Properties predicted by machine learning for known or invented materials (not simulated directly).

1. ZrNi4Ag in F-43m, (111) surface: ML-r²SCAN work function Φ 4.65 eV
2. Al3Cd4Pd2 in P1: ML-r²SCAN (remark: without LO-TO splitting) highest phonon wavenumber at q = 0 (without LO–TO splitting) 311 cm^-1
3. V4Co2C in Fd-3m, Va_Co⁰, at the Co-rich extreme: ML-r²SCAN formation enthalpy 1.82 eV
4. Pt(111) on TaB(101) (CrB structure): ML-r2SCAN+rVV10 (remark: this method failed a lab check) interfacial cleavage energy 4.78 J/m^2
5. trigonal BeF2(10-10)/hexagonal AuSn(0001) interface, lattice match 3: ML-r2SCAN+rVV10 (remark: this method failed a lab check) work of separation (WoS) 0.59 J/m^2
6. amorphous Si77Y17Mg6 oxynitride with 6% N: an ML model of a learned potential density (d) 2.80 g/cm3
7. amorphous P45Sn41Zn14 oxide: ML-r2SCAN+rVV10 (remark: a learned potential made the glass) Young modulus 74 GPa
8. Zr3Ti3Ni8Pb3 in C2: ML-r²SCAN ΔH_f -0.36 eV per atom
9. Ni2Bi4Pt3 in Fmmm, (1 1 1) face: ML-r2SCAN+rVV10 γ_surf 0.81 J/m^2
10. amorphous SiO2/HfO2 gate stack with 75% Cs–25% Sr oxide dipole layer: ML-r²SCAN (remark: a learned potential made the glass; this method failed a lab check; the HfO2 is largely crystalline) Vth change -2.056 V
11. amorphous germanium-arsenic-tellurium (27 at.% Ge, 36 at.% As and 37 at.% Te): ML-r2SCAN+rVV10 (remark: a learned potential made the glass) mass per unit volume 5.19 g/cm3
12. Al0.1875Ga0.8125As0.1875P0.8125/Ge heterojunction, coherently strained to (001)-oriented GaAs: ML-HSE06 + SOC (remark: this method failed a lab check) VBM of Al0.1875Ga0.8125As0.1875P0.8125 relative to Ge -0.92 eV
13. NiAl(110)/1L-GeSe: ML-r2SCAN+rVV10 unrelaxed work of adhesion 1.50 J/m^2
14. YScNi2Ga2 in P-3m1: ML-r²SCAN shear modulus μ 40.5 GPa
15. Au2SeS4 in P2_1/m: ML-r²SCAN incompressibility 19.1 GPa
16. Al7V21ZnFe32Ir3 in P2_1/m: ML-r²SCAN ΔH_f -0.19 eV per atom
17. In0.3125Ga0.6875As0.1875Sb0.8125/In0.0625Al0.9375P0.125Sb0.875 heterojunction, coherently strained to (001)-oriented GaSb: ML-HSE06 + SOC (remark: this method failed a lab check) CBM of In0.0625Al0.9375P0.125Sb0.875 relative to In0.3125Ga0.6875As0.1875Sb0.8125 0.68 eV
18. ZnSeO3 in P21/m: ML-r²SCAN optical permittivity ε_opt 3.56
19. ordered Cs1.5K0.5ZnH4 in P-3m1: ML-HSE estimated E_g 4.83 eV
20. Al0.125Ga0.875As/In0.3125Ga0.6875As heterojunction, coherently strained to (001)-oriented GaAs: ML-HSE06 + SOC (remark: this method failed a lab check) CBM of In0.3125Ga0.6875As relative to Al0.125Ga0.875As -0.37 eV
21. Li2Sc2HfS6 in C2/m, (0 0 1) face, from the bulk band edges: ML-HSE ionization potential (IP) 5.02 eV
22. Tl2Mn2O7 in Fd-3m: ML-r2SCAN+U incompressibility 195 GPa
23. P42/mnm RuIn3(101) on Pm-3m LaAlO3(110): ML-r2SCAN+rVV10 with HSE06 band edges VBM of RuIn3 relative to LaAlO3 3.55 eV
24. As2(PO4)N in P2_1/c: ML-HSE estimated E_g 4.94 eV